Source of all values: a machine-learned model estimating the named method's output, not calculations or measurements. Some random noise has been added.

For a system consisting of a layer of Nb(110) on a substrate of GaN(10-10) (wurtzite type) with 12.2 O atoms per square nanometre sandwiched between them (remark: not checked against measurements), the ML-predicted r2SCAN meta-GGA work of separation (relaxed separated slabs minus the joined interface, per unit area, with the impurity on its preferred side) is 1.2 J/m².
We report the ML-predicted HSE06 hybrid DFT binding energy of the complex for neutral defects (energy cost of separating the pair) for a Cd_Ge-Re_Ge pair in Ge as 0.24 eV.
For the segregation energy (minimum dopant energy over interface sites minus its energy within the semiconductor) of a single C atom replacing Ge where NiAl meets Ge(110) (remark: an idealized interface), ML-predicted r2SCAN meta-GGA yields about -0.51 eV.
Note on a pair made of an interstitial vanadium atom and sulfur-site phosphorus in 2H-moly disulfide: binding energy (neutral pair from neutral constituents, > 0 is attractive) with ML-predicted HSE06 hybrid DFT is about 1.9 eV.
If ML-predicted r2SCAN meta-GGA is used for the Au(001)/SnO2(100) (rutile type) interface after the addition of an amount of C equivalent to 0.18 ML (remark: not checked against measurements), the resulting relaxed separation work (lower of the values for leaving the impurity on the film or on the substrate) is 0.16 J/m².
Our ML-predicted r2SCAN+rVV10 estimate of the relaxed separation work for an interface holding Si at 0.11 monolayer coverage between TiN(001) and CoSi(001) (FeSi type) (remark: this method has passed no lab check, and failed one on pairs that react) is about 1.48 J/m².
Based on ML-predicted HSE06 hybrid DFT, the association energy for neutral pair from neutral constituents (isolated defects minus complex) for a complex of Ba on a lattice site and Ba on a lattice site (BaSi–BaSi) in silicon (Si) is estimated at about 2.48 eV.
Modelling a film of Ca(111) on Sc2O3(110) (bixbyite type) with 5.9 atoms of B per square nanometre at the interface (remark: not checked against measurements) with ML-predicted r2SCAN meta-GGA, one finds that the relaxed separation energy per unit area is 0.9 J/m².
The ML-predicted r2SCAN meta-GGA prediction for the segregation energy per dopant atom of the Cu_i defect at the Si(110) face beneath a layer of Ir (remark: an idealized interface) is -1.04 eV.
The predicted work of separation (relaxed separated slabs minus the joined interface, per unit area, with the impurity on its preferred side) for CuAu(101) deposited over 0.31 ML of S on Ru-ended RuSi(111) (caesium chloride type) (remark: this method has passed no lab check, and failed one on pairs that react), using ML-predicted r2SCAN+rVV10, is 1.2 J/m².
